A fitted model's guesses for real and hypothetical materials (not calculations):

At the ML-HSE06 on a learned potential's paths level, diffusion of interstitial Y in Sr2Y2Se5 (P2_1/m, No. 11) (ion charge: 1, path: the easiest) shows an E_m of 1.5 eV. At the ML-DFT (r2SCAN) level, the interchange of one Ta atom and one Si atom in Ta2SiO7 (Cccm, No. 66) (charge: 0) shows a formation energy of a close antisite pair of 2.1 eV. At the ML-DFT (r2SCAN) level, Sm2CdPdO6 (P2_1/c, No. 14) (at 300 K) shows an isotopically pure lattice thermal conductivity of 4 W m-1 K-1. At the ML-r2SCAN+rVV10 level, a-Bi25.3Ge5.7La4.2Nb2.6O62.2 (remark: a learned potential made the glass) shows a modulus of elasticity of 50 GPa. At the ML model of a dielectric-dependent hybrid+SOC level, the SrSnO3/YSc0.5Lu0.5O3 interface (substrate: LaScO3(001)) (remark: this method failed a lab check) shows a valence band offset ΔE_v (positive if lower in the second layer) of -1.0 eV. According to ML-r2SCAN+rVV10, K4PdWI6Br6 (P-1, No. 2) (at 300 K) has an isotopically pure lattice thermal conductivity of 0.30 W m-1 K-1. According to ML-DFT (r2SCAN), a neutral C vacancy in Ta2CN (P4/mmm) (C-rich) has a formation enthalpy of -0.1 eV. According to ML-r2SCAN with HSE06's shift, amorphous Y38Si37Au25 oxide (remark: a learned potential made the glass; this method failed a lab check) has a predicted Tauc-plot optical bandgap of 4.2 eV. At the ML-r2SCAN+rVV10 level, Tl(0001) on VSi-ended V3Si(001) (A15 structure) (remark: this method failed a lab check) shows an ideal work of separation of 1.8 J/m². At the ML-hybrid DFT (HSE06) level, the (110) face of Ba2CaWO6 (I4/m, No. 87) (from the bulk band edges) shows an IP of 5.3 eV. According to ML-DFT (r2SCAN), YH2 on CdS(10-10) has an interface energy E_int of -1.5 J/m². At the ML-r2SCAN+rVV10 level, BaSrGaGeN (P2_1/m, No. 11) (at 300 K) shows an isotopically pure lattice thermal conductivity of 3.2 W m-1 K-1.